Throughout this document, values are a machine-learned model's estimates of what the named functional would produce, not calculations or measurements. Some random noise has been added.

Using ML-predicted r2SCAN+rVV10, we find that the relaxed adhesion energy (work per area to split the interface, minimized over which surface keeps the impurity) for Pt(001) on rock salt-type MgO(110) with C at an areal density of 10.0 nm^-2 between them (remark: this method failed a lab check: a work of adhesion's change between two substrates) is 1.7 J/m2.
Applied to a vacant Zn site adjacent to the Sb_Zn substitutional defect in zinc-blende ZnTe, ML-predicted HSE06 gives the neutral-pair binding energy (positive when the pair is more stable than its separate neutral parts) as about 2.5 eV.
Within ML-predicted HSE06, the interstitial trapping energy (energy before capture minus energy after, neutral charge states throughout) for O at an interstitial site trapped by the vacancy-centred As3V cluster in Si (Fd-3m) comes to 1.51 eV.
With ML-predicted r2SCAN, the best-site segregation energy for a substitutional Te atom at the interface between Yb3Ge5 (AlB2 type with ordered vacancies) and Ge(111) (remark: an idealized interface) is -1.77 eV.
ML-predicted r2SCAN puts the interface segregation energy (referenced to the dopant inside the semiconductor, negative if the best interface site attracts it) for Mo3Ga on Si(001) with Ni at an interstitial site at the interface (remark: an idealized interface) at about -1.74 eV.
The ML-predicted r2SCAN value of the solute segregation energy (energy with the dopant at its preferred interface site less that with it in the semiconductor) for a single Ti interstitial at the junction of NiAs2 and Si(001) (remark: an idealized interface) is -2.22 eV.
Note that the ML-predicted r2SCAN segregation energy (best interface site versus semiconductor bulk, negative values favour pile-up) for an interstitial Hf atom at the interface of W (bcc) on Si(111) (remark: an idealized interface) is -2.0 eV.
The ML-predicted r2SCAN functional places the segregation energy (final minus initial energy as the dopant leaves the semiconductor interior for the best interface site) for an interstitial Au atom where NiSi2 meets Ge(110) (remark: an idealized interface) at -1.6 eV.
As for the Au(111)/CuAl2-type Ta2Si(112) boundary decorated with B at a dose of 1.4e15 cm^-2 (remark: not checked against measurements), the relaxed work of separation with ML-predicted r2SCAN comes out at 2.02 J/m2.
In this work, the pairwise binding energy for the nearest-neighbour configuration of F at an interstitial site and Al at a site normally held by Zn in ZnTe (remark: all defects neutral) at the ML-predicted HSE06 level is 3.2 eV.
The dopant segregation energy that ML-predicted r2SCAN assigns to the Mo interstitial at the Bi/Si(111) interface (remark: an idealized interface) is -0.5 eV.
The ML-predicted HSE06 data give the incremental binding energy (separate cluster and interstitial minus the combined complex, all neutral) for the complex formed when one Mn atom in an interstitial position joins the vacancy-centred S3V cluster in Ge as 2.2 eV.
